Machine-learning estimates, not calculations

crystal & theory & remark & ideal work of separation [J/m^2] \\
\hline
Cu3Au(111) on BaO-ended BaSnO3(001) (cubic perovskite structure) & estimated r2SCAN+rVV10 & this method failed a lab check: a work of adhesion's change between two substrates & 0.87 \\
CaF2-type NiSi2 (111) grown on orthorhombic Hf3AlN (021) & estimated r2SCAN+rVV10 & - & 3.29 \\
cubic YB12 (100) grown on orthorhombic Y3TaO7 (010) & estimated r2SCAN+rVV10 & this method failed a lab check: work of separation & 1.51 \\
N-terminated antiperovskite-structured Ti3AlN (001) covered by Ti (0001) & estimated r2SCAN+rVV10 & this method has passed no lab check, and failed one on pairs that react & 3.83 \\
trigonal Sb2Te (0001) grown on orthorhombic MgSiN2 (010) & estimated r2SCAN+rVV10 & this method failed a lab check: work of separation & 0.43 \\
sulvanite-type Cu3VSe4 (100) grown on cubic GaP (100) & estimated r2SCAN+rVV10 & - & 1.14 \\
cubic LiBr (110) grown on distorted antiperovskite Ca3AsN (100) & estimated r2SCAN+rVV10 & - & 0.7 \\
R-3m MoB2(10-14) on P-421m BaTe3(101) & estimated r2SCAN+rVV10 & this method failed a lab check: work of separation & 1.48 \\
rhombohedral InSe (0001) grown on cubic BeS (111)B & estimated r2SCAN+rVV10 & - & 0.38 \\
cubic YPt3 (100) grown on orthorhombic KAs (001) & estimated r2SCAN+rVV10 & this method failed a lab check: work of separation & 1.02 \\
calcium hexaboride-structured LaB6 (111) covered by Sr (001) & estimated r2SCAN+rVV10 & this method has passed no lab check, and failed one on pairs that react & 1.28 \\
hexagonal MgB2 (10-11) grown on trigonal CaMg2As2 (0001) & estimated r2SCAN+rVV10 & this method failed a lab check: work of separation & 1 \\
orthorhombic FeAl3Si2 (001) grown on cubic TiNiSn (110) & estimated r2SCAN+rVV10 & this method failed a lab check: work of separation & 2.9 \\
body-centered cubic W (100) grown on antifluorite Ir2P (100) & estimated r2SCAN+rVV10 & - & 6.42 \\
face-centered cubic Th (100) grown on L12 ThRh3 (100) & estimated r2SCAN+rVV10 & - & 4.86 \\
rhombohedral Ga2O3 (01-12) grown on hexagonal MoS2 (0001) & estimated r2SCAN+rVV10 & - & 0.45 \\
orthorhombic Sb2S3 (101) grown on cubic K2Pt (110) & estimated r2SCAN+rVV10 & - & 0.99 \\
orthorhombic Pd2B (110) grown on hexagonal Ti2GaC (10-10) & estimated r2SCAN+rVV10 & - & 2.52 \\
Pm-3m YbPd(111) on P4/mmm TiAl(110) & estimated r2SCAN+rVV10 & - & 3.09 \\
hexagonal Hf5Al3N (10-10) grown on GdFeO3-type SrRuO3 (010) & estimated r2SCAN+rVV10 & - & 4.35 \\
cubic SrMg (110) grown on orthorhombic PtGe (011) & estimated r2SCAN+rVV10 & - & 2.23 \\
orthorhombic YGe (010) grown on orthorhombic NiSi (011) & estimated r2SCAN+rVV10 & - & 2.41 \\
hexagonal Co (10-11) grown on orthorhombic YGe (010) & estimated r2SCAN+rVV10 & - & 3.06 \\
F-43m BeTe(110) on P42/mnm SnO2(100) & estimated r2SCAN+rVV10 & - & 1 \\